Surrogate-model predictions

[estimated HSE06] alpha-Al2O3, interstitial Ni next to interstitial Ni: binding energy of the +2 complex = -0.04 eV
[ML-estimated HSE06] wurtzite GaN (space group P63mc), Mo_Ga-Na_Ga pair: binding energy associated with Mo_Ga(+1) + Na_Ga(-2) → Mo_Ga–Na_Ga(-1) = 1.17 eV
[ML-estimated HSE06] tetragonal SrTiO3 (space group I4/mcm), P_Sr-Zn_Sr pair: binding energy of the pair in charge state +3 = 0.52 eV
[ML-estimated HSE06] 4H-SiC, Mg on Si's site next to Si on C's site: binding energy (positive if they attract) (Mg_Si(0) + Si_C(0) → Mg_Si–Si_C(0)) = 1.42 eV
[ML-HSE06] monoclinic HfO2, C_Hf-S_O complex: binding energy (positive if they attract) (C_Hf(+2) + S_O(+6) → C_Hf–S_O(+8)) = 3.35 eV
[estimated HSE06] zinc-blende GaSb, first-neighbour pair formed by a single S atom replacing Sb and a single Si atom replacing Ga: binding energy for S_Sb(-1) + Si_Ga(+1) → S_Sb–Si_Ga(0) = 0.55 eV
[ML-HSE06] 3C-GaP, Li substituting for Ga as a nearest neighbour of a single Hf atom replacing Ga: binding energy in the neutral charge state = 2.63 eV
[estimated HSE06] cubic Y2O3 (space group Ia-3), B_Y-Se_O pair: binding energy associated with B_Y(+2) + Se_O(+2) → B_Y–Se_O(+4) = 2.69 eV
[ML-estimated HSE06] β-Si3N4, complex of Mg substituting for Si and a C interstitial: neutral complex dissociation energy = 4.42 eV
[ML-estimated HSE06] zinc-blende ZnS, vacancy on the zinc site beside sulfur in place of one zinc atom: charge-neutral pair binding energy = 1.1 eV
[ML-estimated HSE06] sinoite (Si2N2O), Sc on the Si sublattice with a vacant N site as its nearest neighbour: defect-pair binding energy for Sc_Si(-1) + v_N(-1) → Sc_Si–v_N(-2) = 0.14 eV
[ML-predicted HSE06] cubic CeO2, nearest-neighbour pair of the F-on-O substitution and C at a site normally held by Ce: reaction energy gain for C_Ce(+3) + F_O(+1) → C_Ce–F_O(+4) = 0.24 eV
[surrogate HSE06] h-BN (space group P63/mmc), Mg on B's site next to interstitial vanadium (V, which isn't a vacancy): binding energy (Fermi energy at the valence band edge, energy cost of separating the pair) = 1.03 eV
[estimated HSE06] crystalline InGaZnO4, with Ga and Zn ordered in rows, Ag at a Ga site next to interstitial H: pair binding energy for a Fermi level at the valence band's top = 0.03 eV
[ML-HSE06] wurtzite AlN (space group P63mc), yttrium on the aluminum site beside manganese on the aluminum site: complex binding energy for total charge +1 = 0.22 eV
[estimated hybrid DFT (HSE06)] diamond cubic Si (space group Fd-3m, No. 227), Ni interstitial defect complexed with a vanadium interstitial defect: binding energy ((Ni_i–vanadium_i)²⁺ formed from Ni_i⁰ + vanadium_i²⁺, positive = bound) = 0.19 eV
[ML-HSE06] anatase TiO2, 1NN complex of C substituting for O with the Mg_Ti substitutional defect: fixed-charge binding energy for C_O(+1) + Mg_Ti(-2) → C_O–Mg_Ti(-1) = 0.27 eV
[ML-estimated HSE06] rutile SnO2, La_Sn substitutional defect and S on the O sublattice side by side: binding energy of the pair in charge state -1 = 0.14 eV
[surrogate HSE06] HfZrO4 (space group Pc), complex of As substituting for Zr and the Cd-on-Zr substitution at nearest-neighbour separation, an ordered alloy: binding energy, neutral complex from neutral partners = 3.35 eV
[ML-estimated HSE06] monoclinic ZrO2 (space group P21/c), Be_Zr-Sc_Zr pair: association energy for Be_Zr(+1) + Sc_Zr(0) → Be_Zr–Sc_Zr(+1) = 1.01 eV
[estimated HSE06] monoclinic Ga2O3, complex of molybdenum on the gallium site and substitutional nitrogen on the oxygen sublattice: binding energy (positive if they attract) (Mo_Ga(+1) + N_O(0) → Mo_Ga–N_O(+1)) = 0.98 eV
[estimated HSE06] wurtzite ZnO (space group P63mc), vacancy of Zn next to interstitial F: binding energy of the -3 complex = -0.49 eV
[ML-estimated HSE06] cubic diamond (C), Si_C substitution next to a carbon interstitial: pair binding energy (Si_C(0) + C_i(0) → Si_C–C_i(0)) = 1.21 eV
[ML-estimated HSE06] α-SnO (space group P4/nmm), substitutional As on the Sn site as a nearest neighbour of the Be-on-Sn substitution: fixed-charge binding energy for As_Sn(+1) + Be_Sn(-1) → As_Sn–Be_Sn(0) = 0.43 eV